Estimates for ideal, clean interfaces

Task: estimate the estimated r²SCAN+rVV10 result for bcc Mo(100) deposited on orthorhombic GeS(100) (remark: this method failed a lab check: work of separation).
Answer: ideal work of separation 2.74 J/m²

Q: What does estimated r²SCAN+rVV10 give for orthorhombic Ni2Ge(001) deposited on tetragonal Ta5Ge3(110)?
A: The ideal work of separation is 4.49 J/m².

Q: What does estimated r²SCAN+rVV10 give for cubic HoTl(110) deposited on hexagonal Ho(10-10)?
A: The ideal work of separation is 2.07 J/m².

Q: What does estimated r²SCAN+rVV10 give for tetragonal Y2BiO2(101) deposited on tetragonal FePt(101)?
A: The ideal work of separation is 1.48 J/m².

Task: estimate the estimated r²SCAN+rVV10 result for cubic VH2(111) deposited on olivine-type Ca2GeO4(010) (remark: this method failed a lab check: work of separation).
Answer: ideal work of separation 0.78 J/m²

Q: What does estimated r²SCAN+rVV10 give for fcc Al(100) deposited on hexagonal NbSi2(0001)?
A: The ideal work of separation is 2.81 J/m².

Q: What does estimated r²SCAN+rVV10 give for Pm-3m NbIr3(111) on P63/mmc MoS2(0001) (remark: this method failed a lab check: work of separation)?
A: The ideal work of separation is 1.66 J/m².

Q: What does estimated r²SCAN+rVV10 give for orthorhombic BaMgF4(010) deposited on rhombohedral LaSb5O12(10-14)?
A: The ideal work of separation is 0.45 J/m².